Crystal; Symmetry; System; Theory; Remark; Result
Au(111) on CaZrO3(001) (orthorhombic perovskite structure); -; -; ML-r2SCAN+rVV10; this method failed a lab check; work of separation 0.84 J/m²
strontium gallium germanide Sr10GaGe5; I422; (102) surface; ML-r2SCAN meta-GGA; -; work function 2.68 eV
intermetallic SrSnIr; Imma; -; ML-r2SCAN+rVV10; -; predicted band gap 0.00 eV
potassium thallium tin bromide KTlSn2Br6; R3; -; ML-r2SCAN+rVV10; -; energy of formation -1.05 eV/atom
TaAl3 on O-terminated diamond(100); -; -; ML-r2SCAN with HSE06 band edges; this method failed a lab check; electron barrier 3.11 eV
lithium cadmium vanadium sulfide Li3Cd8VS12; P6/mmm; (10-10) surface; ML-r2SCAN+rVV10; -; ionization energy 5.62 eV
calcium aluminum phosphide Ca3Al2P4; C2/c; Li substitutional on Ca; ML-DD-RSH-CAM; further charges may be stable; transition level above valence band (0/-1) 0.01 eV
intermetallic FeAg; P4/nmm; neutral Fe vacancy, under iron-rich conditions; ML-r2SCAN meta-GGA; -; defect formation energy 1.15 eV
tin sulfide SnS2; P6_3mc; In substitutional on Sn; ML-r2SCAN+rVV10 with HSE06 band edges; further charges may be stable; transition level above valence band (0/-1) 0.69 eV
film of orthorhombic GeS(001) on inverse perovskite K3AuO(110); -; -; ML-r2SCAN+rVV10; this method failed a lab check; work of separation 0.43 J/m²
amorphous SiO2/HfO2 with a mixed-oxide dipole layer (75% La, 25% Li); -; -; ML-r2SCAN meta-GGA; "a learned potential made the glass; this method failed a lab check; the HfO2 is largely crystalline"; threshold shift -0.745 V
Ge with an a-Al0.9Sc0.1O1.5 overlayer; -; -; ML-r2SCAN with hybrid band edges; "a learned potential made the glass; this method failed a lab check"; electron barrier 2.88 eV
TiMg2Ir; C2221; -; ML-r2SCAN meta-GGA; -; energy of formation -0.47 eV/atom
orthorhombic KCuO2(010) with a Nowotny–Juza LiZnP(110) overlayer; -; -; ML-r2SCAN+rVV10 with HSE06 band edges; -; valence offset (film less substrate) 2.12 eV
intermetallic Sc3IrZn2; P4/mmm; -; ML-r2SCAN meta-GGA; -; plasma frequency 4.22 eV
GeAs3P3; Cmce; Ge self-interstitial; ML-HSE06 hybrid DFT; further charges may be stable; transition level above valence band (0/-1) 1.02 eV